Formula  Symmetry  System  Method  Remark  Result
tetragonal Nb4Ca3Sr3O14  P-4m2  -  ML-r2SCAN+rVV10  -  estimated E_g 0.00 eV
orthorhombic magnesium cyanamide  Pna21  (100) facet  ML-PBEsol  -  ionization potential 5.39 eV
film of monoclinic dicopper tin trisulfide (010) on orthorhombic strontium metavanadate (001)  -  -  ML-r2SCAN+rVV10  this method failed a lab check  ideal work of separation (W_sep) 0.64 J/m^2
monoclinic V2Cs2O5  C2/m  -  ML-r2SCAN+U  -  formation enthalpy -2.39 eV/atom
germanium/Al0.625Ga0.375As heterojunction, coherently strained to (001)-oriented GaAs  -  -  ML-HSE06+SOC  this method failed a lab check  band offset CBM(second layer) − CBM(first layer) 0.21 eV
titanium diselenide/ML MoSSe (Se side down) contact  -  -  ML-r2SCAN+rVV10  -  ideal work of separation (unrelaxed) 0.28 J/m^2
gallium antimonide/Al0.8125Ga0.1875As0.4375Sb0.5625 heterojunction, coherently strained to (001)-oriented GaSb  -  -  ML-HSE06+SOC  this method failed a lab check  band offset VBM(first layer) − VBM(second layer) 0.49 eV
amorphous La62Al26Hf12 oxide  -  -  ML-r2SCAN+rVV10  a learned potential made the glass  elastic modulus 92 GPa
BaPdSc2O6  Pnma  temperature: 300  ML-r2SCAN  -  r2SCAN-BTE orientationally averaged lattice thermal conductivity at room temperature in the isotopically pure limit 6.3 W/m·K
HfNbSi  P4/nmm  (001) surface  ML-r2SCAN  -  work function 3.04 eV
orthorhombic UCsTeO6  Imma  -  ML-HSE06  -  estimated E_g 2.80 eV
zinc sulfide (001) contacted by Sc5Si3  -  -  ML-r2SCAN  -  areal energy density of the interface -0.89 J/m^2
tetragonal Zn2CaSb2  P4/nmm  -  ML-r2SCAN  -  plasma frequency ω_p 3.70 eV
In0.75Al0.25As0.375Sb0.625/GaAs0.3125Sb0.6875 on GaSb(001)  -  -  ML-HSE06+SOC  this method failed a lab check  band offset CBM(second layer) − CBM(first layer) -0.09 eV
cubic ZrSr6O8  Fm-3m  -  ML-r2SCAN  -  static ε_r 14.1
film of marcasite-type osmium diantimonide (010) on tetragonal Mn2Au(001)  -  -  ML-r2SCAN+rVV10  this method failed a lab check  ideal work of separation (W_sep) 2.20 J/m^2